Estimated by a model fitted to DFT

## sapphire (Al2O3), Fe_Al–Cu_i center
surrogate HSE06 results
remark: shallow levels aren't counted
E(+1/+2) - E_VBM: 2.63 eV

## ferroelectric orthorhombic HfO2, C_O–W_Hf center
ML-HSE06 results
binding energy of the complex (energy released on pairing) for neutral defects: 3.14 eV

## zincblende CSi, Cl_C–Cu_i center
ML-estimated HSE06 results
binding energy of the complex (energy released on pairing) for neutral defects: 1.44 eV

## Si, defect pair of a substitutional Pt impurity and an interstitial vanadium atom
ML-predicted HSE06 results
binding energy of the complex (energy released on pairing) for Fermi level at the conduction band minimum: 1.54 eV